Surrogate-model predictions

ZnS, Hf interstitial in the +2 charge state, zinc-blende | ML-r2SCAN | diffusion barrier 1.3 eV
zinc-blende GaSb, Ar interstitial in charge state 0 | estimated HSE06 | rate-limiting migration barrier 1.01 eV
SiGe (F-43m), Al migration by the interstitial mechanism, ordered zinc-blende, charge 0 | surrogate r2SCAN | rate-limiting migration barrier 1.38 eV
Si, 0 state of interstitially diffusing Au, diamond-cubic | ML-HSE06 | migration energy 0.34 eV
BN, Cl_N-V_N pair in charge state +3, hexagonal | ML-estimated HSE06 | activation energy for migration 5.31 eV
wurtzite ZnO, Zr_Zn with a neighbouring V_Zn, q = 0 | ML-r2SCAN | hopping barrier for long-range diffusion 1.49 eV
TiO2 (I41/amd), Au interstitial in charge state +2, anatase | estimated r2SCAN | rate-limiting migration barrier 1.35 eV
Y3Al5O12, Nb_int, q = +3, garnet | ML-r2SCAN | migration energy 1.4 eV